Neural-network predictions for possibly hypothetical materials (not first-principles results).

At the ML-r²SCAN level, GdSr2SbO6 [Cmc21, no. 36] shows an electron polaron binding of 128 meV.
At the ML-r2SCAN+rVV10 and r2SCAN level, SnSrOTe [Pnma, no. 62] shows an electron polaron binding of 24 meV.
According to ML-r²SCAN, BeNiGe2N4 [Fddd, no. 70] has an electron polaron binding of 54 meV.
At the ML-r²SCAN level, AgLiF3 [Cmmm, no. 65] shows an electron polaron binding of 243 meV.
At the ML-r²SCAN level, CaBaO2 [Pnma, no. 62] shows an electron polaron binding of 159 meV.
At the ML-r²SCAN level, Al2Sr2GeO7 [P21, no. 4] shows an electron polaron binding of 139 meV.
At the ML-r²SCAN level, Ni4SrBa3F16 [Cm, no. 8] shows an electron polaron binding of 339 meV.
According to ML-r2SCAN+rVV10 and r2SCAN, In8As6Te3 [Cm, no. 8] has an electron polaron binding of 0 meV.
According to ML-r²SCAN, AgCaAsO4 [Cmcm, no. 63] has an electron polaron binding of 104 meV.
At the ML-r²SCAN level, La2Ga4O9 [P-3c1, no. 165] shows an electron polaron binding of 114 meV.
According to ML-r²SCAN, Al2MgSiO6 [Pbca, no. 61] has an electron polaron binding of 171 meV.
At the ML-r2SCAN+rVV10 and r2SCAN level, Cd2CaSe3 [Imm2, no. 44] shows an electron polaron binding of 20 meV.
At the ML-r2SCAN+rVV10 and r2SCAN level, Mg2Cd2SSe3 [C2] shows an electron polaron binding of 21 meV.
At the ML-r2SCAN+rVV10 and r2SCAN level, Ag3Tl2BS6 [Cmc21, no. 36] shows an electron polaron binding of 11 meV.
At the ML-r²SCAN level, UO3 [Cmcm, no. 63] shows an electron polaron binding of 310 meV.
At the ML-r²SCAN level, TmTaO4 [Pna21] shows an electron polaron binding of 323 meV.
At the ML-r²SCAN level, BaCaCO3F2 [P63/m, no. 176] shows an electron polaron binding of 251 meV.
According to ML-r²SCAN, Ag2CaO2 [C2/c] has an electron polaron binding of 57 meV.
According to ML-r²SCAN, Zr4O5N2 [I4cm, no. 108] has an electron polaron binding of 128 meV.
According to ML-r²SCAN, C34H28N6O2 [P-1] has an electron polaron binding of 118 meV.
According to ML-r²SCAN, BeBPSO8 [P2] has an electron polaron binding of 200 meV.
At the ML-r2SCAN+rVV10 and r2SCAN level, Zn13Mg10Cu2Te24 [Pm, no. 6] shows an electron polaron binding of 10 meV.
At the ML-r²SCAN level, Mg3Al4H12O3 [Cmc21, no. 36] shows an electron polaron binding of 180 meV.
At the ML-r²SCAN level, SnTlSc3SrAs2O14 [P-1, no. 2] shows an electron polaron binding of 151 meV.
At the ML-r2SCAN+rVV10 and r2SCAN level, Cu2MgY6S11 [I41/a, no. 88] shows an electron polaron binding of 54 meV.
According to ML-r2SCAN+rVV10 and r2SCAN, PbFCl-type SrIF has an electron polaron binding of 81 meV.
According to ML-r²SCAN, Na2Se2 [P63/mmc, no. 194] has an electron polaron binding of 33 meV.
At the ML-r²SCAN level, Mg2AlO2N [Cmc21] shows an electron polaron binding of 109 meV.
At the ML-r²SCAN level, PtNiF6 [R-3, no. 148] shows an electron polaron binding of 205 meV.
At the ML-r²SCAN level, Zn4SrBa3F16 [Cm, no. 8] shows an electron polaron binding of 200 meV.
According to ML-r²SCAN, Gd3BO3N2 [Pnma, no. 62] has an electron polaron binding of 120 meV.